# Estimates from a network trained on simulations for possibly hypothetical materials

formula; theory; γ_int [J/m2]
Rh2Sn on Si(110), with segregated Zn; ML-DFT (r2SCAN); -0.75
HfGe₂ on GaP(110); ML-DFT (r2SCAN); 0.57
MoN on GaN(0001); ML-DFT (r2SCAN); -1.71
Nb₃Au₂ on F-terminated diamond(100); ML-DFT (r2SCAN); -2.31
Hf₂Pd on α-Ga₂O₃(0001); ML-DFT (r2SCAN); -4.14
CoSi on BeTe(110); ML-DFT (r2SCAN); 2.07
HfNi₂Si₂ on Si(110); ML-DFT (r2SCAN); 1.26
PtTe on c-BN(110); ML-DFT (r2SCAN); 3.30
Ta on c-BN(001); ML-DFT (r2SCAN); 3.10
ScB₂ on c-BN(110); ML-DFT (r2SCAN); 3.61
ScNi2 on F-terminated diamond(001); ML-DFT (r2SCAN); -2.17
Dy on β-Ga₂O₃(010); ML-DFT (r2SCAN); -6.09
GdSi on AlN(0001̄); ML-DFT (r2SCAN); 1.76
Zr on β-Ga₂O₃(001); ML-DFT (r2SCAN); -5.11
CoSi₂ on GaSb(100); ML-DFT (r2SCAN); 1.43
Pd₃B on GaP(110); ML-DFT (r2SCAN); 0.40
ZrNi2Si2 on ZnS(110); ML-DFT (r2SCAN); 0.87
V5Si3 on AlSb(110); ML-DFT (r2SCAN); 1.61
Ni₄B₃ on CdS(101̄0); ML-DFT (r2SCAN); 1.37
YPt2 on InP(110); ML-DFT (r2SCAN); 0.25
PtGe on GaN(0001); ML-DFT (r2SCAN); 1.34
Hf₅Ge₃ on ZnTe(110); ML-DFT (r2SCAN); 0.78
PtSi on AlP(001); ML-DFT (r2SCAN); 0.74
Re on GaSb(100); ML-DFT (r2SCAN); 1.48
Ti2Ga on GaN(000-1); ML-DFT (r2SCAN); -0.78
Hf5Si3 on Si(111), with segregated F; ML-DFT (r2SCAN); -0.20
V4As3 on ZnO(10-10); ML-DFT (r2SCAN); 1.04
YSb on ZnO(101̄0); ML-DFT (r2SCAN); -1.89
TiRe on O-terminated diamond(110); ML-DFT (r2SCAN); -3.46
Ta2Si on GaSb(110); ML-DFT (r2SCAN); 1.42
TaSi₂ on β-Ga₂O₃(100); ML-DFT (r2SCAN); 1.13
AuSn on Si(100); ML-DFT (r2SCAN); 0.73